At the ML-r2SCAN meta-GGA level, Sr$_2$SiSnSe$_3$S$_3$ (No. 148) shows a hole mass of 1.50 m_e.
According to ML-r2SCAN+rVV10, RaYAgTe$_2$S (No. 63) has a hole mass of 0.52 m_e.
At the ML-r2SCAN+rVV10 level, C$_4$H$_{10}$BrNO (No. 14) shows a hole mass of 7.7 m_e.
According to ML-r2SCAN meta-GGA, PtMnSiO$_6$ (No. 149) has a hole mass of 2.95 m_e.
According to ML-r2SCAN+rVV10, C11H17Br3O4 (P21) has a hole mass of 10.8 m_e.
According to ML-r2SCAN meta-GGA, NdTa$_3$O$_9$ (No. 11) has a hole mass of 3.3 m_e.
According to ML-r2SCAN+rVV10, La4TlGaBr6O5 (P-1) has a hole mass of 2.87 m_e.
At the ML-r2SCAN+rVV10 level, MgBe5AsPBr6 (P-3m1) shows a hole mass of 0.99 m_e.
According to ML-r2SCAN+rVV10, Ba3CdU2S9 (P-3m1) has a hole mass of 5.4 m_e.
At the ML-r2SCAN+U+rVV10 level, K$_3$Ti$_2$Br$_9$ (No. 4) shows a hole mass of 10.4 m_e.
According to ML-r2SCAN+rVV10, without spin-orbit coupling, averaged at 300 K, over all directions, Cs$_2$Sn$_2$Se$_5$ (No. 88) has a mean hole mass of 3.4 mₑ.
According to ML-r2SCAN meta-GGA, MgTaVCoIr2Sb3 (Cm) has a hole mass of 1.51 m_e.